Estimates for ideal, clean interfaces

compound	theory	work of separation [J m-2]
cubic LaRu2(110) grown on cubic TiW(110) [bcc (110)]	ML-r2SCAN+rVV10	4.6
R-3m Ge4As2Te7(0001) on P-6m2 GaSe(0001)	ML-r2SCAN+rVV10	0.2
cubic ScNiSb(110) grown on orthorhombic Sr2SnS4(010)	ML-r2SCAN+rVV10	1.16
tetragonal Gd2BiO2(103) grown on tetragonal Hf3Te2(001)	ML-r2SCAN+rVV10	0.52